Predictions of a model fitted to DFT

Calculations on amorphous Mg45Si19La19Ta17 oxide with ML-DFT-HSE06 (remark: a learned potential made the glass) yield an estimated E_g including tail states of 5.3 eV.
Calculations on the HfSiO4/Pt3Mg interface with ML-DFT-r2SCAN (remark: a learned potential made the glass; this method failed a lab check) yield a gate electrode EWF of 4.6 eV.